Pd3MoGe [P-1]; ML-r2SCAN meta-GGA; DOS at E$_F$: 0.492 per eV per atom
AcFO [P4/nmm], temp. 300 K; ML-r2SCAN meta-GGA; median phonon lifetime (heat-carrying modes): 11.3 ps
Fe$_2$RhSb [I$\bar{4}$m2]; ML-r2SCAN meta-GGA; imaginary part of the interband dielectric function at 0.75 eV: 27.0
Au$_5$MgO$_7$Si [P$\bar{3}$m1]; ML-r2SCAN+rVV10; cohesive energy of the solid: 4.44 eV per atom
O$_{12}$Rb$_2$W$_3$Zr [R$\bar{3}$m]; ML-r2SCAN meta-GGA; electron DOS mass m$_{de}$: 2.9 m_e
Br$_6$NaPuTl [P$\bar{3}$1c]; ML-r2SCAN+U+rVV10; energy separation to the next conduction band of the same spin: 0.00 eV
Mg8InSb4 [Pm-3m]; ML-r2SCAN meta-GGA; A^U: 0.45
ordered CaZn$_{1.5}$Cd$_{2.5}$C$_5$O$_{15}$ [P2$_1$/c]; ML-HSE06 hybrid DFT; predicted minimum direct band gap: 5.42 eV